Machine-learning estimates for possibly hypothetical materials (not calculations):

At the ML-r2SCAN+rVV10 with HSE06 band edges level, a Sn vacancy defect (Vac_Sn) in PbSnP2S6 in P2_1 (remark: further charges may be stable) shows a transition level ε(0/−) measured from the VBM of 0.52 eV.

According to ML-HSE06 hybrid DFT, a substitutional N impurity at the O site (N_O) in La2SbO5 in P2_1/c (remark: further charges may be stable) has a transition level ε(0/−) measured from the VBM of 0.99 eV.

At the ML-r2SCAN with HSE06 band edges level, a substitutional N impurity at the S site (N_S) in Ag2BeSnS4 in I-4 (remark: further charges may be stable) shows a transition level ε(0/−) measured from the VBM of 0.65 eV.

According to ML-HSE06 hybrid DFT, a substitutional W impurity at the Ta site (W_Ta) in Ag3TaS4 in P-43m (remark: further charges may be stable) has a transition level ε(0/−) measured from the VBM of 2.44 eV.